# Surrogate-model predictions for possibly hypothetical materials (not first-principles results)

| compound | space group | case | method | remark | result |
|---|---|---|---|---|---|
| Ta$_{18}$La$_{10.2}$Al$_{4.6}$O$_{67.2}$ glass | - | - | ML-r2SCAN+rVV10 | a learned potential made the glass | Young's modulus 90 GPa |
| ZrW$_{2}$ on top of α-Ga$_{2}$O$_{3}$(0001) | - | - | ML-r2SCAN | - | interfacial energy per unit area (γ$_{int}$) -3.28 J/m^2 |
| Sc$_{3}$ReSi$_{3}$ | Pc | - | ML-r2SCAN | - | shear modulus 77 GPa |
| ZnTiCO$_{4}$ | Cmcm | - | ML-r2SCAN+U | - | hole effective mass 1.69 m_0 |
| Cd$_{2}$ZnTe$_{2}$Se | Cmc2$_{1}$ | - | ML-HSE06 | - | clamped-ion dielectric permittivity ε(∞) 6.76 |
| Ti$_{5}$Zn$_{24}$Fe$_{6}$O$_{42}$ | R3c | - | ML-r2SCAN+U | without LO-TO splitting | highest Γ-point phonon frequency 716 cm-1 |
| In$_{x}$Ga$_{1-x}$P (x = 0.75)–In$_{0.4375}$Ga$_{0.5625}$As$_{0.5625}$P$_{0.4375}$ heterointerface on a (001) InP substrate | - | - | ML-HSE06 + spin-orbit coupling | this method failed a lab check | barrier height for electrons going from In$_{0.75}$Ga$_{0.25}$P to In$_{0.4375}$Ga$_{0.5625}$As$_{0.5625}$P$_{0.4375}$ -0.13 eV |
| pyrope garnet Mg$_{3}$Al$_{2}$Si$_{3}$O$_{12}$ | - | Ge dopant on a Si site | ML-HSE06 | further charges may be stable | ε(−1/0) − E$_{v}$ 6.23 eV |